Properties predicted by machine learning for materials that may not exist (not calculations):

## junction between Y0.5Bi0.5ScO3 and NaSbO3 on NdGaO3(001)
an ML model of a dielectric-dependent hybrid with spin–orbit coupling results
remark: this method failed a lab check
valence band step from the second layer to the first layer: 1.92 eV

## cubic CaO(100)/orthorhombic CsCuO(100) heterojunction, coincidence cell 2
ML-r²SCAN+rVV10 with HSE06 band edges results
valence band step from the substrate to the film: -1.10 eV

## junction between In0.875Ga0.125As and In0.8125Al0.1875P on In0.375Al0.625As(001)
ML-HSE06 with spin–orbit coupling results
remark: this method failed a lab check
valence band step from the second layer to the first layer: 0.69 eV

## C10H9N3O2S2 [P-1], vacancy on the nitrogen sublattice (V_N), Δμ at the growth limit of lowest defect ΔHf
ML-r²SCAN with HSE06 band edges results
remark: further charges may be stable
formation energy with the Fermi level at midgap: 1.14 eV

## MgRh contact to AlGaN2(10-10)
ML-r²SCAN with HSE06 band edges results
remark: this method failed a lab check
electron Schottky barrier: 2.26 eV

## AsUO4 [I4_1/amd]
ML-r²SCAN+U results
predicted bandgap: 1.36 eV

## N10H4O2Zn4 [P-1]
ML-r²SCAN+rVV10 results
hole mass: 4.6 mₑ

## V6MnSc(TlO3)6 [P-1]
ML-r²SCAN+U results
B0: 49.8 GPa

## Ag2GaO4 [Fd-3m], (100) surface
an ML model of the study of adsorption in HSE06+D4 (starting from r²SCAN's structures) results
ΔE_ads(NH3) at the HSE06-D4 level: -1.23 eV

## Cs6AcLaV2As2O16 [P2_12_12_1]
ML-HSE06 results
ion-clamped dielectric constant: 2.93

## PdZn contact to In2AsP(110)
ML-r²SCAN with HSE06 band edges results
remark: this method failed a lab check
electron Schottky barrier: -0.05 eV

## hexagonal CdSe(0001)A/cubic BeSe(110) heterojunction
ML-r²SCAN+rVV10 with HSE06 band edges results
valence band step from the substrate to the film: 0.28 eV

## Ir(In) alloy at 650 K
ML-r2SCAN results
free energy of solute segregation to grain boundaries: -0.79 eV

## RbLi2(OH)3 [P2_1/m], (100) surface
ML-r2SCAN results
valence band maximum below the vacuum level: 4.61 eV

## Sm3NiGaS7 [P6_3]
ML-r2SCAN results
B0: 65 GPa

## Fe-Ni-Nb amorphous alloy (36 at.% Ni and 13 at.% Nb, balance Fe)
ML-r2SCAN results
remark: a learned potential made the glass
density: 8.31 g/cm³

## amorphous Si62B38 oxynitride with 6% N
ML-r2SCAN results
remark: a learned potential made the glass
dielectric constant κ (static): 3.78

## C8H9CuN5O3S [P-1]
ML-HSE06 results
predicted bandgap: 3.16 eV

## Sr2PtSbN [P4/mmm], (001) surface
ML-PBEsol results
work function φ: 3.79 eV

## MgZn3Se4 [P-43m], arsenic-for-selenium substitution (As_Se)
an ML model of the study of a defect (r²SCAN, against HSE06's band edges) results
remark: further charges may be stable
mid-gap defect formation energy in the most favourable chemical-potential limit: 0.82 eV

## Sr6Te2Se3S [C2/m], (512) surface, from the bulk band edges
ML-HSE06 results
valence band maximum below the vacuum level: 4.79 eV

## Cu2BiTaO6 [P2/c]
ML-HSE06 results
predicted bandgap: 3.08 eV

## YIr2Si [P63/mmc], Ir and Si on each other's sites, charge: 0
ML-r2SCAN results
total energy change on exchanging the positions of two nearby atoms: 2.50 eV

## AcYO2 [R-3m]
ML-PBEsol results
predicted bandgap: 0.00 eV